A fitted model's guesses for known or invented materials (not calculations):

Q: What does ML-DFT-HSE06 give for the point defect Si$_{Ga}$ in tetragonal Ag$_{2}$GaAlS$_{4}$ (space group I$\bar{4}$) (remark: further charges may be stable)?
A: The E$_{CBM}$ - E(+/0) is 0.07 eV.

Task: estimate the ML-r2SCAN with HSE06 band edges result for the point defect Br$_{O}$ in monoclinic indium(III) nitrate (In(NO$_{3}$)$_{3}$) (space group Cc) (remark: further charges may be stable).
Answer: E$_{CBM}$ - E(+/0) 3.05 eV

Task: estimate the ML-DD-RSH-CAM result for the point defect F$_{Se}$ in monoclinic GeSeS (space group P2$_{1}$/c) (remark: further charges may be stable).
Answer: E$_{CBM}$ - E(+/0) 1.60 eV

Task: estimate the ML-r2SCAN+rVV10 with HSE06 band edges result for Co on Cd's site in Ag2CdSiTe4 (space group I-42m) (remark: further charges may be stable).
Answer: E$_{CBM}$ - E(+/0) 1.29 eV

Task: estimate the ML-r2SCAN with HSE06 band edges result for the point defect As$_{i}$ in tetragonal magnesium silicon arsenide (MgSiAs$_{2}$) (space group I$\bar{4}$2d) (remark: further charges may be stable).
Answer: E$_{CBM}$ - E(+/0) 1.03 eV

Q: What does ML-DD-RSH-CAM give for the point defect Ga$_{Lu}$ in triclinic LuGa$_{3}$O$_{6}$ (space group P$\bar{1}$) (remark: further charges may be stable)?
A: The E$_{CBM}$ - E(+/0) is 4.23 eV.

Task: estimate the ML-DFT-HSE06 result for the point defect In$_{Cd}$ in orthorhombic Cd$_{4}$TeSe$_{3}$ (space group Pmm2) (remark: further charges may be stable).
Answer: E$_{CBM}$ - E(+/0) 0.00 eV

Task: estimate the ML-r2SCAN with HSE06 band edges result for Mg on Cu's site in CuGaTeS (space group Cc) (remark: further charges may be stable).
Answer: E$_{CBM}$ - E(+/0) 0.00 eV

Q: What does ML-r2SCAN with HSE06 band edges give for Al on C's site in Cu2C (space group Fm-3m) (remark: further charges may be stable)?
A: The E$_{CBM}$ - E(+/0) is 0.70 eV.

Q: What does ML-DFT-HSE06 give for the point defect La$_{Cs}$ in trigonal CsPtIO$_{6}$ (space group P312) (remark: further charges may be stable)?
A: The E$_{CBM}$ - E(+/0) is 1.56 eV.

Task: estimate the ML-DD-RSH-CAM result for the point defect N$_{i}$ in cubic trizirconium tetranitride (Zr$_{3}$N$_{4}$) (space group I$\bar{4}$3d) (remark: further charges may be stable).
Answer: E$_{CBM}$ - E(+/0) 1.08 eV

Q: What does ML-r2SCAN+rVV10 with HSE06 band edges give for In on Cd's site in Cd3Se2S (space group Cc) (remark: further charges may be stable)?
A: The E$_{CBM}$ - E(+/0) is 0.00 eV.